Surrogate-model predictions

With surrogate HSE06, we obtain for the F_O-Cr_i complex in HfO2 (space group Pca21) (remark: shallow levels aren't counted) a E(-3/-4) − E_VBM of 6.01 eV.
Calculations on a C atom at an interstitial site beside a Ti atom occupying a Si site in 4H-SiC (space group P63mc) with ML-predicted HSE06 yield a Fermi-level-dependent binding energy at mid-gap of 1.17 eV.